Properties predicted by machine learning for materials that may not exist

ML-r²SCAN+rVV10 predicts that C₁₄H₁₁ClN₂O (P1̄) has an estimated bandgap energy of 2.76 eV. ML-r²SCAN predicts that MgIrCu (Imma) has an estimated bandgap energy of 0.00 eV. ML-r²SCAN+rVV10 predicts that CaY₆ZrCON₆ (P4/mmm) has an estimated bandgap energy of 0.00 eV. ML-r²SCAN gives Ag6Al (C2/m) an estimated bandgap energy of 0.00 eV. ML-r²SCAN predicts that MgTi₄Ir₅ (P4/mmm) has an estimated bandgap energy of 0.00 eV. ML-r²SCAN+rVV10 gives Y₈Si₃AsTe₄ (R3̄m) an estimated bandgap energy of 0.00 eV. ML-r²SCAN+rVV10 gives Li₅AsO (Pna2₁) an estimated bandgap energy of 2.23 eV. ML-r²SCAN+rVV10 gives BaAu₂BiSb (P1) an estimated bandgap energy of 0.00 eV. ML-r²SCAN+rVV10 predicts that SnPbCl₆ (P3̄1c) has an estimated bandgap energy of 3.05 eV. ML-r²SCAN predicts that AcNiZn₂ (Cmcm) has an estimated bandgap energy of 0.00 eV. ML-r²SCAN+U predicts that Li₃NiFeSc₃O₈ (Cm) has an estimated bandgap energy of 2.49 eV. ML-r²SCAN gives Ca₆YMg₅ (Cmmm) an estimated bandgap energy of 0.00 eV. ML-r²SCANh gives BaLiS3 (P41212) an estimated bandgap energy of 2.60 eV. ML-r²SCAN+rVV10 gives SrP₄In (P4/nmm) an estimated bandgap energy of 0.00 eV. ML-r²SCAN predicts that Rb₃La₃Te₂S₆O₂₄ (Pnma) has an estimated bandgap energy of 4.22 eV. ML-r²SCAN gives Sr₃Ni₄P₄ (Immm) an estimated bandgap energy of 0.00 eV.